Machine-learning estimates, not calculations

{"formula": "m-HfO2", "case": "In_Hf–Ag_Hf pair", "xc": "ML-hybrid DFT (HSE06)", "complex binding energy (energy released on pairing) for Ag_Hf (q = 0) + In_Hf (q = 0) ⇌ (Ag_Hf-In_Hf) (q = 0) [eV]": 0.82}